Formula & Symmetry & Theory & Plasma frequency ω_p [eV] \\
\hline
Y2ScAs3 & I4/mmm, #139 & ML-r2SCAN meta-GGA & 1.8 \\
Zr12Ti5Mn3N12 & Immm & ML-r2SCAN meta-GGA & 2.4 \\
SrMo2Cu2 & P4/mbm, #127 & ML-r2SCAN meta-GGA & 3.2 \\
Ti4NbIr & C2/m, #12 & ML-r2SCAN meta-GGA & 3.5 \\
Ta4FeCu14Bi & C2/m & ML-r2SCAN meta-GGA & 2.5 \\
Y2Al2InCu4Sn3 & P4/mmm, #123 & ML-r2SCAN meta-GGA & 4.3 \\
Y6TeP2Se2S & C2/m, #12 & ML-r2SCAN+rVV10 & 3.4 \\
SrMgPdGa2 & Imm2, #44 & ML-r2SCAN meta-GGA & 5.2 \\